Neural-network predictions for known or invented materials.

[ML-r2SCAN with HSE06 band edges] Ca5Ga2As6 (space group #55), Se(As) defect (remark: further charges may be stable): charge-state transition level (−1/0) referenced to the VBM = 0.51 eV
[ML-r2SCAN+rVV10 with HSE06 band edges] TaSe2Cl2 (space group #2), O(Cl) defect (remark: further charges may be stable): charge-state transition level (−1/0) referenced to the VBM = 1.10 eV
[ML-r2SCAN with HSE06 band edges] CdAlAsS (space group R3m), As on S's site (remark: further charges may be stable): charge-state transition level (−1/0) referenced to the VBM = 0.57 eV
[ML-r2SCAN with HSE06 band edges] BaAg2SnS4 (space group P3121), Sn on Ag's site (remark: further charges may be stable): charge-state transition level (−1/0) referenced to the VBM = 1.66 eV
[ML-r2SCAN+rVV10 with HSE06 band edges] Ca2MgSb2 (space group #36), Ge(Sb) defect (remark: further charges may be stable): charge-state transition level (−1/0) referenced to the VBM = 0.14 eV
[ML-HSE06] Y2O2S (space group P-3m1), Zr on Y's site (remark: further charges may be stable): charge-state transition level (−1/0) referenced to the VBM = 3.96 eV
[ML-HSE06] NaC6F5 (space group #63), V(C) defect (remark: further charges may be stable): charge-state transition level (−1/0) referenced to the VBM = 3.05 eV
[ML-r2SCAN with HSE06 band edges] barylite-1O (BaBe2Si2O7), Al(Si) defect (remark: further charges may be stable): charge-state transition level (−1/0) referenced to the VBM = 1.62 eV
[ML-r2SCAN with HSE06 band edges] Mg5ZnO6 (space group #12), Li(Mg) defect (remark: further charges may be stable): charge-state transition level (−1/0) referenced to the VBM = 0.99 eV
[ML-r2SCAN with HSE06 band edges] ordered Ge0.25Si0.75O2 (space group #154), Ni(Ge) defect (remark: further charges may be stable): charge-state transition level (−1/0) referenced to the VBM = 2.64 eV
[ML-DD-RSH-CAM] BaAg2SiTe3Se (space group P1), N on Te's site (remark: further charges may be stable): charge-state transition level (−1/0) referenced to the VBM = 0.00 eV
[ML-HSE06] CaAgSb (space group #62), H(i) defect (remark: further charges may be stable): charge-state transition level (−1/0) referenced to the VBM = 0.00 eV
[ML-HSE06] gadolinium indate (space group #148), Mn(In) defect (remark: further charges may be stable): charge-state transition level (−1/0) referenced to the VBM = 2.79 eV
[ML-HSE06] rubidium niobate (space group #38), Sr(Rb) defect (remark: further charges may be stable): charge-state transition level (−1/0) referenced to the VBM = 3.77 eV
[ML-r2SCAN with HSE06 band edges] lithium calcium germanate (space group #121), Se(O) defect (remark: further charges may be stable): charge-state transition level (−1/0) referenced to the VBM = 5.85 eV
[ML-HSE06] Ca3ZrSi2O9 (space group #14), Li(Ca) defect (remark: further charges may be stable): charge-state transition level (−1/0) referenced to the VBM = 0.77 eV
[ML-HSE06] BaZn(BO3)F (space group #174), Cl(O) defect (remark: further charges may be stable): charge-state transition level (−1/0) referenced to the VBM = 4.88 eV
[ML-HSE06] RbSc13Hf6S32 (space group #10), Rb(Hf) defect (remark: further charges may be stable): charge-state transition level (−1/0) referenced to the VBM = 0.60 eV
[ML-HSE06] BaLiAsSeS2 (space group #11), K(Ba) defect (remark: further charges may be stable): charge-state transition level (−1/0) referenced to the VBM = 0.22 eV
[ML-r2SCAN with HSE06 band edges] Fe2GeSe3 (space group #9), Se(Ge) defect (remark: further charges may be stable): charge-state transition level (−1/0) referenced to the VBM = 0.83 eV
[ML-r2SCAN with HSE06 band edges] BeTe (space group P63mc), interstitial H (remark: further charges may be stable): charge-state transition level (−1/0) referenced to the VBM = 0.74 eV
[ML-DD-RSH-CAM] BaNbSbO6 (space group #163), N(O) defect (remark: further charges may be stable): charge-state transition level (−1/0) referenced to the VBM = 3.48 eV
[ML-r2SCAN with HSE06 band edges] CuAl5Se8 (space group F-43m), In on Cu's site (remark: further charges may be stable): charge-state transition level (−1/0) referenced to the VBM = 1.89 eV
[ML-HSE06] BeZnSiAg3PS8 (space group #6), N(S) defect (remark: further charges may be stable): charge-state transition level (−1/0) referenced to the VBM = 0.31 eV